Compound	Method	Interface energy [J/m²]
film of Mo3Os on 6H-SiC(000-1)	ML-DFT-r2SCAN	1.82